Surrogate-model predictions

formula  symmetry  system  functional  migration barrier [eV]
fluorite-type calcium difluoride  Fm-3m, cubic  diffusion of interstitial Si, net charge +4  ML-predicted DFT-r2SCAN  2.33
orthorhombic yttrium(III) fluoride  Pnma, orthorhombic  diffusion of interstitial Ca, doubly positive  ML-estimated DFT-HSE06  1.53